Surrogate-model predictions

{"formula": "Fm-3m Fe3Al(100) on Pna21 BiInO3(110)", "xc": "estimated r²SCAN+rVV10", "remark": "this method failed a lab check: work of separation", "work of separation [J/m²]": 1.89}
{"formula": "hexagonal Sc₅Si₃(101̄0) grown on tetragonal AlInP₂(100) [zincblende (110)]", "xc": "estimated r²SCAN+rVV10", "remark": "this method failed a lab check: work of separation", "work of separation [J/m²]": 2.19}
{"formula": "monoclinic ditellurium pentoxide (001) grown on orthorhombic aluminum tetraoxycarbide (110)", "xc": "estimated r²SCAN+rVV10", "work of separation [J/m²]": 1.4}
{"formula": "Fm-3m LaSe(100) on Fd-3m Y2Ti2O7(100)", "xc": "estimated r²SCAN+rVV10", "remark": "this method failed a lab check: work of separation", "work of separation [J/m²]": 1.4}
{"formula": "CsCl-type NdZn(100) grown on fcc gold(100)", "xc": "estimated r²SCAN+rVV10", "work of separation [J/m²]": 3.21}
{"formula": "monoclinic Nb₂Se(001) grown on rhombohedral RbPrSe₂(101̄1)", "xc": "estimated r²SCAN+rVV10", "remark": "this method failed a lab check: work of separation", "work of separation [J/m²]": 0.46}
{"formula": "tetragonal zirconium trialuminide (101) grown on trigonal dititanium oxide (011̄1)", "xc": "estimated r²SCAN+rVV10", "work of separation [J/m²]": 2.64}
{"formula": "cubic TbHg(110) grown on orthorhombic zinc germanium nitride (010)", "xc": "estimated r²SCAN+rVV10", "remark": "this method failed a lab check: work of separation", "work of separation [J/m²]": 2.48}
{"formula": "C2/c Pd5B2(201) on I41/amd YSi2(101)", "xc": "estimated r²SCAN+rVV10", "work of separation [J/m²]": 3.39}
{"formula": "orthorhombic Pd₃B(010) grown on hexagonal zinc oxide (101̄0)", "xc": "estimated r²SCAN+rVV10", "remark": "this method failed a lab check: work of separation", "work of separation [J/m²]": 1.52}
{"formula": "bcc tungsten(110) grown on trigonal Ag₂BaS₂(101̄1)", "xc": "estimated r²SCAN+rVV10", "remark": "this method failed a lab check: work of separation", "work of separation [J/m²]": 1.68}
{"formula": "Pnma MoO3(100) on P31c Si3N4(10-10)", "xc": "estimated r²SCAN+rVV10", "work of separation [J/m²]": 1.64}
{"formula": "orthorhombic barium carbonate (001) grown on hexagonal beryllium oxide (101̄0)", "xc": "estimated r²SCAN+rVV10", "work of separation [J/m²]": 0.46}
{"formula": "tetragonal lanthanum copper oxyselenide (102) grown on orthorhombic LiC(101)", "xc": "estimated r²SCAN+rVV10", "work of separation [J/m²]": 0.86}
{"formula": "fcc palladium(100) grown on L21 Co₂FeAl(110)", "xc": "estimated r²SCAN+rVV10", "work of separation [J/m²]": 4.47}
{"formula": "lanthanum(001) bonded to strontium fluoride (110)", "xc": "estimated r²SCAN+rVV10", "remark": "this method failed a lab check: a work of adhesion's change between two substrates", "work of separation [J/m²]": 0.72}
{"formula": "bcc molybdenum(110) grown on tetragonal digallium pentatelluride (100)", "xc": "estimated r²SCAN+rVV10", "remark": "this method failed a lab check: work of separation", "work of separation [J/m²]": 2.47}
{"formula": "fcc aluminum(100) grown on cubic zirconium nitride (100)", "xc": "estimated r²SCAN+rVV10", "work of separation [J/m²]": 1.7}
{"formula": "cubic BaNbO₃(100) grown on cubic strontium titanate (100)", "xc": "estimated r²SCAN+rVV10", "remark": "this method failed a lab check: work of separation", "work of separation [J/m²]": 2.96}
{"formula": "monoclinic Nb₆C₅(021) grown on cubic yttrium hexaboride (110)", "xc": "estimated r²SCAN+rVV10", "work of separation [J/m²]": 3.27}
{"formula": "C15 YPt₂(111) grown on trigonal CaZn₂As₂(0001)", "xc": "estimated r²SCAN+rVV10", "remark": "this method failed a lab check: work of separation", "work of separation [J/m²]": 1.89}
{"formula": "P6/mmm NdGa2(10-12) on P4/mmm TiAlN2(001) [rock salt (100)]", "xc": "estimated r²SCAN+rVV10", "work of separation [J/m²]": 1.88}
{"formula": "monoclinic Pt₃Si(110) grown on orthorhombic disilicon dinitride oxide (100)", "xc": "estimated r²SCAN+rVV10", "remark": "this method failed a lab check: work of separation", "work of separation [J/m²]": 2.58}
{"formula": "cubic ScPt(110) grown on L21 Co₂FeAl(110)", "xc": "estimated r²SCAN+rVV10", "work of separation [J/m²]": 3.5}